Q: What does ML-r2SCAN give for In₃BRu₃Se₄ in No. 157?
A: The modulus of elasticity in shear is 42.0 GPa.

Q: What does ML-r2SCAN give for Co₈Ti₄O₇C₅ in No. 12?
A: The modulus of elasticity in shear is 84 GPa.

Task: estimate the ML-r2SCAN result for amorphous ZrO₂ with a largely disordered Ca₃Ni overlayer (remark: a learned potential made the glass; this method failed a lab check).
Answer: effective work function 3.50 eV

Task: estimate the ML-r2SCAN result for a dilute Cr solute in Sc in P63/mmc.
Answer: solution energy referenced to the solute's elemental chemical potential 0.66 eV